A fitted model's guesses for real and hypothetical materials:

At the ML-DFT-r2SCAN level, rhombohedral Sn4PdNi2 [R-3m] shows an absorptive part of the interband relative permittivity at 2 eV of 21. According to ML-DFT-r2SCAN, monoclinic ordered Mg2Al0.5Ga0.5Au6 [Pm] has an absorptive part of the interband relative permittivity at 2 eV of 14. According to ML-DFT-r2SCAN, tetragonal In2ZnCo3 [P4/mmm] has an absorptive part of the interband relative permittivity at 2 eV of 18. At the ML-DFT-r2SCAN level, orthorhombic ZnCoY [Imma] shows an absorptive part of the interband relative permittivity at 2 eV of 20.